Estimates for ideal, clean interfaces

| crystal | functional | remark | work of separation [J/m²] |
|---|---|---|---|
| cubic NiAl (110)/hexagonal Ti2GaN (0001) interface | ML-r²SCAN+rVV10 | - | 4.4 |
| Pm-3m AuZn(111) on Fd-3m Ge(110) | ML-r²SCAN+rVV10 | this method failed a lab check: work of separation | 1.9 |
| Fm-3m Cs2PbCl6(100) on P-43m Cu3VS4(100) | ML-r²SCAN+rVV10 | - | 0.49 |
| Fm-3m CoSi2(111) on Pm-3m FeRh(110) | ML-r²SCAN+rVV10 | - | 3.61 |
| cubic PbTe (110)/cubic DyNiSb (110) interface | ML-r²SCAN+rVV10 | - | 1.54 |
| orthorhombic Zr3AlN (010)/cubic LaMg (110) interface | ML-r²SCAN+rVV10 | - | 2.36 |
| cubic LaH2 (110)/rhombohedral PdCoO2 (01-12) interface | ML-r²SCAN+rVV10 | - | 2.08 |
| W (100) [Pm-3n]/HfO2 (100) [Pca2_1] interface | ML-r²SCAN+rVV10 | this method failed a lab check: work of separation | 2.74 |
| hexagonal Pt2B (0001)/hexagonal NbN (10-11) interface | ML-r²SCAN+rVV10 | - | 4.09 |
| cubic MgPd (110)/hexagonal Ti2GaC (0001) interface | ML-r²SCAN+rVV10 | - | 3.39 |
| tetragonal AgGaS2 (110)/tetragonal MgGeP2 (110) interface | ML-r²SCAN+rVV10 | - | 1.43 |
| rhombohedral B13C2 (01-12)/cubic TiIr3 (100) interface | ML-r²SCAN+rVV10 | - | 5.72 |